Neural-network predictions for materials that may not exist (not calculations).

ML-PBEsol+U predicts that sodium tantalum oxide (R-3, No. 148) has a total (electronic + ionic) dielectric constant of 12.3.